Surrogate-model predictions

| Crystal | Symmetry | System | Theory | Remark | Result |
|---|---|---|---|---|---|
| α-Al2O3 | - | Hf_Al-Y_Al complex | estimated HSE06 | shallow levels aren't counted | position of the -1/-2 level above the VBM 7.95 eV |
| beta-Ga2O3 | C2/m | Cl occupying one O site and F at an interstitial site on neighbouring sites | ML-predicted HSE06 | shallow levels aren't counted | energy of the +1/0 transition above the valence band top 0.78 eV |
| monoclinic ZrO2 | - | F atom at an interstitial site paired with a Ni_i interstitial | surrogate HSE06 | shallow levels aren't counted | location of ε(+3/+2) above the valence band edge 0.65 eV |
| beta-Si3N4 | - | one In atom in place of a host Si atom and a single Al atom replacing Si on neighbouring sites | ML-HSE06 | shallow levels aren't counted | transition level above valence band (-1/-2) 1.53 eV |
| rhombohedral LaAlO3 | R-3c | Mg on Al's site next to interstitial vanadium (V, which isn't a vacancy) | estimated HSE06 | shallow levels aren't counted | (-2/-1) defect level above the top of the valence band 5.22 eV |
| α-quartz SiO2 | - | substitutional Lu on the Si site directly beside the As-on-Si substitution | ML-estimated HSE06 | shallow levels aren't counted | location of ε(0/-2) above the valence band edge 5.3 eV |
| 4H-SiC | - | nearest-neighbour pair of one N atom in an interstitial position and Re on the Si sublattice | estimated HSE06 | shallow levels aren't counted | position of the +2/+1 level above the VBM 0.51 eV |
| wurtzite BeO | - | K replacing a Be atom paired with a Na atom occupying a Be site | ML-HSE06 | shallow levels aren't counted | thermodynamic 0/-1 level above the valence band 2.17 eV |
| silicon | - | interstitial Be in the first coordination shell of Pd occupying one Si site | ML-predicted HSE06 | shallow levels aren't counted | 0/-1 level, VBM-referenced 0.91 eV |
| HfZrO4 | Pc | F on O's site next to Zn on Zr's site, an ordered alloy | ML-predicted HSE06 | shallow levels aren't counted | transition level above valence band (-1/-3) 5.25 eV |
| bulk 2H-MoS2 | - | single Cu interstitial next to the N_i defect | estimated HSE06 | shallow levels aren't counted | thermodynamic charge transition level (+1/0) from the valence band 0.25 eV |
| alpha-quartz GeO2 | P3121 | complex of a Hf_Ge substitution and interstitial Li | ML-HSE06 | shallow levels aren't counted | transition level above valence band (+1/-1) 4.81 eV |